Machine-learning estimates, not calculations

1. monoclinic HfO2 (P21/c), Li on Hf's site next to Na on Hf's site: ML-predicted HSE06 binding energy (positive = bound) for (Li<sub>Hf</sub>-Na<sub>Hf</sub>)′′ formed from Li<sub>Hf</sub>′ + Na<sub>Hf</sub>′ 1.28 eV
2. 4H-silicon carbide, S<sub>C</sub>–Ni<sub>i</sub> pair: estimated HSE06 binding energy (positive = bound) for neutral defects 1.01 eV
3. silicon-I, vanadium on a lattice site neighboring F in an interstitial position: estimated HSE06 binding energy (positive = bound) for E<sub>F</sub> = E<sub>v</sub> + E<sub>g</sub>/2 0.87 eV
4. alpha-alumina, Ca<sub>Al</sub>–Lu<sub>Al</sub> pair: estimated HSE06 binding energy (positive = bound) for E<sub>F</sub> = E<sub>v</sub> + E<sub>g</sub>/2 0.08 eV
5. HZO (HfZrO<sub>4</sub>) (Pc, #7), Mg<sub>Zr</sub>–W<sub>Hf</sub> pair, alloy with ordered site occupancy: estimated HSE06 (remark: shallow levels aren't counted) E<sub>CBM</sub> - E(3−/2−) 0.58 eV